Task: estimate the ML-r2SCAN+rVV10 with HSE06 band edges result for ML HfSe2 contacted by Td-WTe2 (remark: this method failed a lab check).
Answer: electron Schottky barrier 0.2 eV

Task: estimate the ML-r2SCAN+rVV10 with HSE06 band edges result for ML InSe contacted by RuAl(110) (remark: this method failed a lab check).
Answer: electron Schottky barrier 0.8 eV

Q: What does ML-r2SCAN+rVV10 with HSE06 band edges give for ML ZrS3 contacted by Cu3Au(111) (remark: this method failed a lab check)?
A: The electron Schottky barrier is 0.1 eV.

Task: estimate the ML-r2SCAN+rVV10 with HSE06 band edges result for ML HfSe2 contacted by Tl(0001) (remark: this method failed a lab check).
Answer: electron Schottky barrier 0.2 eV

Task: estimate the ML-r2SCAN+rVV10 with HSE06 band edges result for ML SnSe2 contacted by ZrSiSe (remark: this method failed a lab check).
Answer: electron Schottky barrier 0.2 eV

Q: What does ML-r2SCAN+rVV10 with HSE06 band edges give for ML α-In2Se3 (octahedral In down) contacted by 1T-TaS2 (remark: this method failed a lab check)?
A: The electron Schottky barrier is 0.0 eV.

Q: What does ML-r2SCAN+rVV10 with HSE06 band edges give for monolayer MoTe2 on AuIn2(111) (remark: this method failed a lab check)?
A: The electron Schottky barrier is 0.5 eV.

Q: What does ML-r2SCAN+rVV10 with HSE06 band edges give for ML antimonene contacted by TaN(100) (remark: this method failed a lab check)?
A: The electron Schottky barrier is 0.8 eV.

Task: estimate the ML-r2SCAN+rVV10 with HSE06 band edges result for ML BiOBr contacted by Cu(100) (remark: this method failed a lab check).
Answer: electron Schottky barrier -0.5 eV

Task: estimate the ML-r2SCAN+rVV10 with HSE06 band edges result for monolayer phosphorene on Cu(110) (remark: this method failed a lab check).
Answer: electron Schottky barrier 0.4 eV

Task: estimate the ML-r2SCAN+rVV10 with HSE06 band edges result for monolayer GeS on Re(0001) (remark: this method failed a lab check).
Answer: electron Schottky barrier 1.0 eV

Q: What does ML-r2SCAN+rVV10 with HSE06 band edges give for monolayer WSSe (S side down) on HfTe2 (remark: this method failed a lab check)?
A: The electron Schottky barrier is 0.8 eV.

Task: estimate the ML-r2SCAN+rVV10 with HSE06 band edges result for monolayer MoSe2 on Hf(10-10) (remark: this method failed a lab check).
Answer: electron Schottky barrier 0.9 eV

Task: estimate the ML-r2SCAN+rVV10 with HSE06 band edges result for ML phosphorene contacted by CoSi2(110) (remark: this method failed a lab check).
Answer: electron Schottky barrier 0.6 eV

Task: estimate the ML-r2SCAN+rVV10 with HSE06 band edges result for ML MoS2 contacted by Bi(0001) (remark: this method failed a lab check).
Answer: electron Schottky barrier 0.2 eV

Task: estimate the ML-r2SCAN+rVV10 with HSE06 band edges result for ML h-BN contacted by Fe(110) (remark: this method failed a lab check).
Answer: electron Schottky barrier 2.2 eV

Q: What does ML-r2SCAN+rVV10 with HSE06 band edges give for monolayer InSe on Zn(0001) (remark: this method failed a lab check)?
A: The electron Schottky barrier is 0.2 eV.

Q: What does ML-r2SCAN+rVV10 with HSE06 band edges give for ML InSe contacted by Ir(100) (remark: this method failed a lab check)?
A: The electron Schottky barrier is 0.8 eV.

Q: What does ML-r2SCAN+rVV10 with HSE06 band edges give for ML MoSSe (Se side down) contacted by Ru(11-20) (remark: this method failed a lab check)?
A: The electron Schottky barrier is 1.0 eV.

Task: estimate the ML-r2SCAN+rVV10 with HSE06 band edges result for ML MoS2 contacted by TiN(110) (remark: this method failed a lab check).
Answer: electron Schottky barrier 0.3 eV

Task: estimate the ML-r2SCAN+rVV10 with HSE06 band edges result for monolayer MoSe2 on Ta2Se (remark: this method failed a lab check).
Answer: electron Schottky barrier 0.3 eV

Q: What does ML-r2SCAN+rVV10 with HSE06 band edges give for ML SnSe2 contacted by Pd(110) (remark: this method failed a lab check)?
A: The electron Schottky barrier is 0.2 eV.

Task: estimate the ML-r2SCAN+rVV10 with HSE06 band edges result for ML MoSSe (S side down) contacted by TiC(100) (remark: this method failed a lab check).
Answer: electron Schottky barrier 0.4 eV

Q: What does ML-r2SCAN+rVV10 with HSE06 band edges give for ML SnO contacted by W(111) (remark: this method failed a lab check)?
A: The electron Schottky barrier is 1.9 eV.

Q: What does ML-r2SCAN+rVV10 with HSE06 band edges give for ML SnO contacted by HfTe2 (remark: this method failed a lab check)?
A: The electron Schottky barrier is 2.6 eV.

Q: What does ML-r2SCAN+rVV10 with HSE06 band edges give for monolayer MoS2 on NbN(100) (remark: this method failed a lab check)?
A: The electron Schottky barrier is 0.3 eV.

Q: What does ML-r2SCAN+rVV10 with HSE06 band edges give for ML WSi2N4 contacted by ZrN(100) (remark: this method failed a lab check)?
A: The electron Schottky barrier is 0.0 eV.

Q: What does ML-r2SCAN+rVV10 with HSE06 band edges give for ML SnS2 contacted by Cu3Au(111) (remark: this method failed a lab check)?
A: The electron Schottky barrier is 0.2 eV.

Q: What does ML-r2SCAN+rVV10 with HSE06 band edges give for ML MoTe2 contacted by Pd(111) (remark: this method failed a lab check)?
A: The electron Schottky barrier is 0.9 eV.

Q: What does ML-r2SCAN+rVV10 with HSE06 band edges give for ML MoSi2N4 contacted by Pt3Sn(111) (remark: this method failed a lab check)?
A: The electron Schottky barrier is 0.9 eV.

Task: estimate the ML-r2SCAN+rVV10 with HSE06 band edges result for ML MoSSe (Se side down) contacted by Pb(100) (remark: this method failed a lab check).
Answer: electron Schottky barrier 0.6 eV

Q: What does ML-r2SCAN+rVV10 with HSE06 band edges give for ML WSe2 contacted by In(101) (remark: this method failed a lab check)?
A: The electron Schottky barrier is 0.5 eV.